Neural-network predictions for materials that may not exist

Within ML-r²SCAN, the a-SiO2/a-HfO2 interface with Ga–Ho oxide interlayer (cation ratio 75:25) (remark: a learned potential made the glass; this method failed a lab check; the HfO2 is largely crystalline) is found to have a Vth change of -0.02 V.
Within ML-r²SCAN+rVV10, amorphous Hf52Si33Ti15 oxide (remark: a learned potential made the glass) is found to have a mass density of 6.1 g/cm3.
BaMgSbH [P3m1] was studied in ML-r²SCAN+rVV10, where its effective mass (holes) equals 0.7 m_e.
the junction between BaTiO3 and KTaxNb1−xO3 (x = 0.5) on a (001) PbHfO3 substrate was studied in an ML model of a dielectric-dependent hybrid + spin-orbit coupling (remark: this method failed a lab check), where its valence band discontinuity ΔEv (positive if higher in the first layer) equals 0.2 eV.
A dilute Cu solute in Hf [P63/mmc] was studied in ML-r²SCAN, where its heat of solution with respect to the pure elemental solute equals 0.7 eV.
Within ML-r²SCAN, quasi-harmonic to first order, Co2VO3(PO4) [Cm] is found to have a r2SCAN-calculated average linear thermal expansivity at T = 300 K of 7 10⁻⁶/K.
amorphous Si0.57Y0.33La0.1O0.968N0.545 was studied in an ML model of a learned potential, where its mass density equals 4.1 g/cm3.
Pt(001) on VB(101) (CrB structure) was studied in ML-r²SCAN+rVV10 (remark: this method failed a lab check), where its ideal work of separation equals 4.9 J/m^2.
NbVCo2Ge2 [Pm] was studied in ML-r²SCAN, where its electron effective mass m* equals 0.5 m_e.
Rb7Sr4LiN4 [P1] was studied in ML-HSE06, where its predicted VBM–CBM gap equals 0.0 eV.
NiRh4Al5 [P4/mmm] was studied in ML-r²SCAN, where its bulk modulus B0 equals 206 GPa.
the HfZrAs2S2 (110) surface [Imm2] was studied in ML-r²SCAN, where its E_surf equals 0.8 J/m^2.
Within ML-r²SCAN, Rb2Ba3Nb2Re2O13 [I4/mmm] is found to have an elastic shear modulus of 84 GPa.
Within ML-r²SCAN, Ba2Ca3Ga2 [C2/m] is found to have a heat of formation of -0.3 eV atom⁻¹.
Within ML-r²SCAN, a CaTl gate on Al2O3, with 4.5 interfacial O atoms per nm² (remark: a learned potential made the glass) is found to have a work of separation W_sep without relaxation of 2.7 J/m^2.
Within ML-r²SCAN, La5TiCu2Ge4Rh3 [Pmmm] is found to have an intraband plasma frequency of 2.4 eV.